Machine-learning estimates, not calculations

ML-estimated r2SCAN+rVV10 run on 6H SiC(0001)A on top of K3Sb(0001) (P63/mmc) finished: work of separation per unit area = 1.2 J/m²
ML-estimated r2SCAN+rVV10 run on Pm-3m BaNbO3(100) on Pbca PdSe2(001) (remark: this method failed a lab check: work of separation) finished: work of separation per unit area = 1.4 J/m²
ML-estimated r2SCAN+rVV10 run on K(110) (Im-3m) on top of V2AlC(10-10) (P63/mmc) finished: work of separation per unit area = 0.8 J/m²
ML-estimated r2SCAN+rVV10 run on Be(0001) deposited on W2C(111) (remark: this method has passed no lab check, and failed one on pairs that react) finished: interface separation energy = 3.2 J/m²
ML-estimated r2SCAN+rVV10 run on NiSi(111) (Pnma) on top of MoC(10-10) (P-6m2) finished: work of separation per unit area = 3.8 J/m²
ML-estimated r2SCAN+rVV10 run on Lu2WO6(001) (P2/c) on top of ZrSe3(001) (P21/m) finished: work of separation per unit area = 0.4 J/m²
ML-estimated r2SCAN+rVV10 run on P63/mmc NiSb(0001) on P42/mnm RuO2(110) finished: work of separation per unit area = 2.3 J/m²
ML-estimated r2SCAN+rVV10 run on HoNiSb(110) (F-43m) on top of CdTe(100) (F-43m) finished: work of separation per unit area = 1 J/m²
ML-estimated r2SCAN+rVV10 run on AlTi4N3(0001) (P63/mmc) on top of InF3(0001) (R-3c) (remark: this method failed a lab check: work of separation) finished: work of separation per unit area = 4.8 J/m²
ML-estimated r2SCAN+rVV10 run on KSmS2(0001) (R-3m) on top of KAuO2(011) (Pmmm) finished: work of separation per unit area = 0.4 J/m²
ML-estimated r2SCAN+rVV10 run on Ta5B6(010) (Cmmm) on top of NdTe(100) (Fm-3m) finished: work of separation per unit area = 2.4 J/m²
ML-estimated r2SCAN+rVV10 run on Imm2 Cu2SnTe3(010) on Pm-3m ScAl3(100) finished: work of separation per unit area = 1.3 J/m²
ML-estimated r2SCAN+rVV10 run on Mo2C(010) (Pbcn) on top of YB12(111) (Fm-3m) finished: work of separation per unit area = 5.4 J/m²
ML-estimated r2SCAN+rVV10 run on Fe4N(110) (Pm-3m) on top of TiSi2(021) (Cmcm) finished: work of separation per unit area = 3.9 J/m²
ML-estimated r2SCAN+rVV10 run on BaMoO3(100) (Pm-3m) on top of TbTe(100) (Fm-3m) finished: work of separation per unit area = 1.4 J/m²
ML-estimated r2SCAN+rVV10 run on RuO2(101) (P42/mnm) on top of LaSe(100) (Fm-3m) finished: work of separation per unit area = 2.8 J/m²
ML-estimated r2SCAN+rVV10 run on I4/mcm Co2B(110) on Cmcm VB(010) finished: work of separation per unit area = 5.9 J/m²
ML-estimated r2SCAN+rVV10 run on PtGe(101) (Pnma) on top of Ba2PCl(0001) (R-3m) (remark: this method failed a lab check: work of separation) finished: work of separation per unit area = 0.6 J/m²
ML-estimated r2SCAN+rVV10 run on Ag2ZnSnS4(001) (I-42m) on top of LiBr(100) (Fm-3m) finished: work of separation per unit area = 0.4 J/m²
ML-estimated r2SCAN+rVV10 run on ZrIr3(100) (Pm-3m) on top of ZrMo2(111) (Fd-3m) finished: work of separation per unit area = 6.2 J/m²
ML-estimated r2SCAN+rVV10 run on ZrMo2O8(001) (C2/c) on top of Ca3WO6(10-1) (P21/c) finished: work of separation per unit area = 1.5 J/m²
ML-estimated r2SCAN+rVV10 run on Fm-3m Co(100) on Fm-3m Cs2TeBr6(111) (remark: this method failed a lab check: work of separation) finished: work of separation per unit area = 0.9 J/m²
ML-estimated r2SCAN+rVV10 run on TaSi2(10-10) (P6422) on top of PbF2(110) (Fm-3m) (remark: this method failed a lab check: work of separation) finished: work of separation per unit area = 1.3 J/m²
ML-estimated r2SCAN+rVV10 run on Sn(100) deposited on B-terminated W2B(001) (remark: this method has passed no lab check, and failed one on pairs that react) finished: interface separation energy = 1.7 J/m²
ML-estimated r2SCAN+rVV10 run on Pm-3m CoAl(100) on Pa-3 RuTe2(100) (remark: this method failed a lab check: work of separation) finished: work of separation per unit area = 3 J/m²
ML-estimated r2SCAN+rVV10 run on Mo(110) (Im-3m) on top of GeTe(11-20) (R3m) (remark: this method failed a lab check: work of separation) finished: work of separation per unit area = 2.6 J/m²
ML-estimated r2SCAN+rVV10 run on YB4(001) (P4/mbm) on top of ZrSi2(001) (Cmcm) finished: work of separation per unit area = 2.2 J/m²
ML-estimated r2SCAN+rVV10 run on La(111) (Fm-3m) on top of Al2TiO5(011) (Cmcm) (remark: this method failed a lab check: work of separation) finished: work of separation per unit area = 1.4 J/m²
ML-estimated r2SCAN+rVV10 run on YSi2(001) (I41/amd) on top of ScPtSb(100) (F-43m) (remark: this method failed a lab check: work of separation) finished: work of separation per unit area = 2.1 J/m²
ML-estimated r2SCAN+rVV10 run on P4/mbm Mo3B2(100) on Pm-3m BaSnO3(110) (remark: this method failed a lab check: work of separation) finished: work of separation per unit area = 3.3 J/m²
ML-estimated r2SCAN+rVV10 run on Pnma NdRhO3(100) on Pnma YScO3(100) finished: work of separation per unit area = 3.3 J/m²
ML-estimated r2SCAN+rVV10 run on HfO2(100) (P42/nmc) on top of ZrO2(100) (Pca21) finished: work of separation per unit area = 1.9 J/m²